A fitted model's guesses for possibly hypothetical materials (not first-principles results)

amorphous Al44Ta31In25 oxide / ML-r²SCAN+rVV10 (remark: a learned potential made the glass) / elastic modulus (E): 118 GPa
amorphous Al28Si12O48N12 / ML-r²SCAN+rVV10 (remark: a learned potential made the glass) / elastic modulus (E): 154 GPa
amorphous In/La-doped SnO2 (13 cation % In and 11 cation % La) / ML-r²SCAN+rVV10 (remark: a learned potential made the glass) / elastic modulus (E): 118 GPa
amorphous La-Hf-Al-Si-O (cation ratio La:Hf:Al:Si = 57:16:15:12) / ML-r²SCAN+rVV10 (remark: a learned potential made the glass) / elastic modulus (E): 91 GPa
amorphous Ge14In2Ga4Te80 / ML-r²SCAN+rVV10 (remark: a learned potential made the glass) / elastic modulus (E): 20 GPa
amorphous Al-B-Si-P-O (cation ratio Al:B:Si:P = 57:19:18:6) / ML-r²SCAN+rVV10 (remark: a learned potential made the glass) / elastic modulus (E): 94 GPa
zirconium-iron-tantalum-nickel glass (70 at.% Zr, 17 at.% Fe, 8 at.% Ta and 5 at.% Ni) / ML-r²SCAN (remark: a learned potential made the glass; the modulus is about 15% above a fully relaxed glass's) / elastic modulus (E): 70 GPa
amorphous germanium-tellurium-selenium (6 at.% Ge, 37 at.% Te and 57 at.% Se) / ML-r²SCAN+rVV10 (remark: a learned potential made the glass) / elastic modulus (E): 16 GPa
amorphous tin-tellurium-selenium (2 at.% Sn, 46 at.% Te and 52 at.% Se) / ML-r²SCAN+rVV10 (remark: a learned potential made the glass) / elastic modulus (E): 17 GPa
amorphous antimony-tellurium-selenium (63 at.% Sb, 18 at.% Te and 19 at.% Se) / ML-r²SCAN+rVV10 (remark: a learned potential made the glass) / elastic modulus (E): 26 GPa
amorphous Zn-In-Sn-Y-O (cation ratio Zn:In:Sn:Y = 45:29:20:6) / ML-r²SCAN+rVV10 (remark: a learned potential made the glass) / elastic modulus (E): 108 GPa
amorphous Sn58Al26In16 oxide / ML-r²SCAN+rVV10 (remark: a learned potential made the glass) / elastic modulus (E): 135 GPa
amorphous In-doped SiO2 (19 cation % In) / ML-r²SCAN+rVV10 (remark: a learned potential made the glass) / elastic modulus (E): 65 GPa
amorphous Sn-Ga-Zn-O (cation ratio Sn:Ga:Zn = 75:15:10) / ML-r²SCAN+rVV10 (remark: a learned potential made the glass) / elastic modulus (E): 127 GPa
amorphous Sn-doped Ga2O3 (14 cation % Sn) / ML-r²SCAN+rVV10 (remark: a learned potential made the glass) / elastic modulus (E): 124 GPa
amorphous germanium-arsenic-selenium (33 at.% Ge, 36 at.% As and 31 at.% Se) / ML-r²SCAN+rVV10 (remark: a learned potential made the glass) / elastic modulus (E): 32 GPa
amorphous tin-germanium-sulfur (11 at.% Sn, 51 at.% Ge and 38 at.% S) / ML-r²SCAN+rVV10 (remark: a learned potential made the glass) / elastic modulus (E): 48 GPa
yttrium-zinc-phosphorus glass (53 at.% Y, 37 at.% Zn and 10 at.% P) / ML-r²SCAN+rVV10 (remark: a learned potential made the glass) / elastic modulus (E): 59 GPa
amorphous Al90N10 at 2.456 g/cm³ / ML-r²SCAN+rVV10 (remark: a learned potential made the glass) / elastic modulus (E): 117 GPa
amorphous Hf-Nb-Mg-O (cation ratio Hf:Nb:Mg = 35:35:30) / ML-r²SCAN+rVV10 (remark: a learned potential made the glass) / elastic modulus (E): 114 GPa
amorphous hafnium-phosphorus-hydrogen (59 at.% Hf, 17 at.% P and 24 at.% H, ρ = 2.211 g/cm³) / ML-r²SCAN+rVV10 (remark: a learned potential made the glass) / elastic modulus (E): 135 GPa
amorphous Hf62Sr19P19 oxide / ML-r²SCAN+rVV10 (remark: a learned potential made the glass) / elastic modulus (E): 95 GPa
amorphous Zn42Sn33Si15B10 oxide / ML-r²SCAN+rVV10 (remark: a learned potential made the glass) / elastic modulus (E): 98 GPa
amorphous Hf37Zr33W17Mg13 oxynitride with 40% N / ML-r²SCAN+rVV10 (remark: a learned potential made the glass) / elastic modulus (E): 141 GPa